Learned estimates of DFT results for possibly hypothetical materials:

[ML-r2SCAN+rVV10 shifted to the HSE06 gap] trigonal Mo(NbO₄)₂ in P3̄: photovoltaic efficiency limit of a 0.5 μm film from direct optical transitions = 0.5 %
[ML-r2SCAN shifted to the HSE06 gap+SOC] tetragonal NaBiCa₂O₄ in I4̄m2: photovoltaic efficiency limit of a 0.5 μm film from direct optical transitions = 23.6 %